Rough figures, taken from calculations and perturbed at random

* alpha-quartz SiO2, C_O-C_Si pair: approximate HSE06 +1/0 thermodynamic level below the CBM 4.57 eV
* 3C-SiC, P_int carrying total charge +3: approximate HSE06 (remark: In r2SCAN a form with the displaced host atom further from the guest, or the host further rearranged, lies up to 0.5 eV below the lowest compact form) migration barrier (in all three dimensions) 1.9 eV
* α-Al2O3, Mg substituting for Al paired with Mg on the Al site: approximate HSE06 binding energy for all-neutral constituents 0.03 eV
* monoclinic HfO2, C on O's site next to S on O's site: approximate HSE06 (remark: C_O–S_O(+4) may not be converged; a level of C_O–S_O may be missing) +4/+2 ionization level above the VBM 2.84 eV
* wurtzite GaN in P63mc, complex of a Sc_Ga substitution and a H_i interstitial: approximate HSE06 binding energy (positive if they attract) (between neutral defects) 0.42 eV
* zinc-blende InP, extra, interstitial H atom beside Sn at an In site: approximate HSE06 binding energy with the Fermi level at mid-gap -0.7 eV
* diamond cubic Si in Fd-3m, Sb_Si-Sb_Si complex: approximate HSE06 energy of the +2/+1 transition above the valence band top 0.8 eV
* Hf0.5Zr0.5O2 in hafnia's polar orthorhombic form, with Hf and Zr in alternate (001) planes, La at a site normally held by Zr paired with La at a site normally held by Zr at nearest-neighbour distance: approximate HSE06 (remark: La_Zr–La_Zr(+1) has rearranged away from the named sites; the host may rearrange around La_Zr–La_Zr(+1); a lower state of La_Zr–La_Zr(+1) may be missing; La_Zr–La_Zr(0) has rearranged away from the named sites; the host may rearrange around La_Zr–La_Zr(0)) transition level above valence band (+1/0) 0.23 eV
* wurtzite AlN in P63mc, nearest-neighbor pair of a vacancy on the N site and Si replacing an Al atom: approximate HSE06 fixed-charge binding energy for Si_Al(+1) + v_N(-2) → Si_Al–v_N(-1) 1.83 eV
* InGaZnO4 in P2/m, Li at a Zn site, an ordered alloy: approximate HSE06 E_C − ε(0/-1) 2.45 eV
* zinc-blende GaAs, nearest-neighbor pair of a Zn atom occupying a Ga site and Zn at a Ga site: approximate HSE06 energy lowering upon pairing, Zn_Ga(-1) + Zn_Ga(-1) → Zn_Ga–Zn_Ga(-2) -0.45 eV
* molybdenite (MoS2) in P63/mmc, N_S-V_S pair: approximate HSE06 binding energy (Fermi level at the valence band's top) 1.07 eV